Crystal & Space group & System & Method & Surface energy σ [J/m^2] \\
\hline
potassium lithium zinc sulfide KLiZn3S4 & Cm, No. 8 & (31-1) slab & ML-r²SCAN & 0.42 \\